Estimates from a network trained on simulations for possibly hypothetical materials:

- Na<sub>12</sub>LiTi<sub>5</sub>Tl<sub>6</sub>Pd (R-3, no. 148): ML-r2SCAN+rVV10 bulk modulus B<sub>0</sub> 26.9 GPa
- YIn<sub>5</sub>(BO<sub>3</sub>)<sub>6</sub> (P-1, no. 2): ML-HSE clamped-ion dielectric permittivity ε(∞) 3.32
- Ba<sub>5</sub>Zn<sub>5</sub>Ir<sub>2</sub>Pt (Cmmm, no. 65), (111) face: ML-r²SCAN E<sub>surf</sub> 0.55 J/m²
- Ca<sub>4</sub>Pd<sub>2</sub>PtGe (R-3m, no. 166): ML-r²SCAN bulk modulus B<sub>0</sub> 61 GPa
- a-Te<sub>0.67</sub>S<sub>0.16</sub>In<sub>0.12</sub>Se<sub>0.05</sub>: ML-r2SCAN+rVV10 (remark: a learned potential made the glass) density 5.40 g/cm³
- ZrO<sub>2</sub> with a CrBa metal gate: ML-r²SCAN (remark: a learned potential made the glass) unrelaxed W<sub>sep</sub> 2.73 J/m²
- Pd2AuBi (Pmma): ML-r2SCAN+rVV10 modulus of elasticity in shear 25.6 GPa
- PdSi(011)/Ge<sub>2</sub>Sb<sub>2</sub>Te<sub>5</sub>(0001) stack: ML-r2SCAN+rVV10 with HSE06 band edges (remark: this method failed a lab check) n-type Schottky barrier -0.04 eV
- KNaMgBr<sub>4</sub> (C2/c, no. 15): ML-HSE predicted band-gap energy 5.21 eV
- BaCu<sub>2</sub>S<sub>2</sub>(100) on TlBiTe<sub>2</sub>(0001): ML-r2SCAN+rVV10 (remark: this method failed a lab check) work of separation 0.82 J/m²
- Y<sub>3</sub>Al<sub>5</sub>O<sub>12</sub>(110) on NaYS<sub>2</sub>(0001): ML-r2SCAN+rVV10 (remark: this method failed a lab check) work of separation 1.30 J/m²
- ThSe (Fm-3m, no. 225): ML-HSE predicted band-gap energy 0.00 eV